These calculated values have been blurred a little, so none is exact

Compound & Space group & Case & Functional & Remark & Result \\
\hline
o-hafnium oxide & Pca2_1, no. 29 & N-Sc pair (N_O–Sc_Hf) & approximate HSE06 & - & binding energy (positive if they attract) (N_O(+1) + Sc_Hf(-1) → N_O–Sc_Hf(0)) 0.26 eV \\
4H-SiC & P63mc & Ga on Si's site next to N on C's site & approximate HSE06 & - & binding energy (positive if they attract) (Ga_Si(-1) + N_C(+1) → Ga_Si–N_C(0)) 1.28 eV \\
low quartz (silica) & - & F-N pair (F_O–N_O) & approximate HSE06 & F_O–N_O(0) has rearranged away from the named sites & binding energy (positive if they attract) (F_O(+1) + N_O(-1) → F_O–N_O(0)) 3.74 eV \\